Estimated by a model fitted to DFT

1. RhTe(10$\bar{1}$0) (P6$_{3}$/mmc) on BaZnO$_{2}$(01$\bar{1}$2) (P3$_{1}$21): estimated r2SCAN+rVV10 (remark: this method failed a lab check: work of separation) work of separation per unit area 0.79 J/m²
2. NiSb(10$\bar{1}$1) (P6$_{3}$/mmc) on In(101) (I4/mmm): estimated r2SCAN+rVV10 work of separation per unit area 1.94 J/m²
3. TiNiSn(100) (F$\bar{4}$3m) on As$_{2}$Se$_{3}$(010) (P2$_{1}$/c): estimated r2SCAN+rVV10 work of separation per unit area 1.5 J/m²
4. CuTe(001) (Pmmn) on La$_{2}$O$_{2}$Te(101) (I4/mmm): estimated r2SCAN+rVV10 (remark: this method failed a lab check: work of separation) work of separation per unit area 0.46 J/m²
5. Cu(111) (Fm$\bar{3}$m) on SiO$_{2}$(101) (P4$_{1}$2$_{1}$2): estimated r2SCAN+rVV10 (remark: this method failed a lab check: work of separation) work of separation per unit area 1.71 J/m²
6. Al(001)/IrO$_{2}$(101): estimated r2SCAN+rVV10 (remark: this method has passed no lab check, and failed one on pairs that react) interface separation energy 4.76 J/m²
7. Ir(001) on N-ended TaN(0001) (tungsten carbide structure): estimated r2SCAN+rVV10 (remark: this method has passed no lab check, and failed one on pairs that react) interface separation energy 3.46 J/m²
8. F-43m BeS(111)B on P63/mmc Al5C3N(0001): estimated r2SCAN+rVV10 work of separation per unit area 1.58 J/m²
9. Pt(100) (Fm$\bar{3}$m) on Ni$_{2}$Si(001) (Pnma): estimated r2SCAN+rVV10 work of separation per unit area 4.63 J/m²
10. CrO$_{2}$(101) (P4$_{2}$/mnm) on Ti$_{8}$C$_{5}$(0001) (R$\bar{3}$m): estimated r2SCAN+rVV10 work of separation per unit area 5.35 J/m²
11. YSi(001) (Cmcm) on HfS$_{2}$(0001) (P$\bar{3}$m1): estimated r2SCAN+rVV10 (remark: this method failed a lab check: work of separation) work of separation per unit area 0.93 J/m²
12. Ag(001)/Sb$_{2}$O$_{3}$(100): estimated r2SCAN+rVV10 (remark: this method failed a lab check: a work of adhesion's change between two substrates) interface separation energy 0.45 J/m²
13. TiSb$_{2}$(101) (I4/mcm) on SrZnO$_{2}$(101) (Pnma): estimated r2SCAN+rVV10 (remark: this method failed a lab check: work of separation) work of separation per unit area 1.07 J/m²
14. RuAl(110)/CeO$_{2}$(111): estimated r2SCAN+rVV10 (remark: this method failed a lab check: a work of adhesion's change between two substrates) interface separation energy 2.02 J/m²
15. Ag(001) on Ni2Si(101) (Co2Si structure): estimated r2SCAN+rVV10 (remark: this method has passed no lab check, and failed one on pairs that react) interface separation energy 2.54 J/m²
16. Cu$_{2}$GeTe$_{3}$(101) (Imm2) on Mo$_{3}$Ge(111) (Pm$\bar{3}$n): estimated r2SCAN+rVV10 work of separation per unit area 3.3 J/m²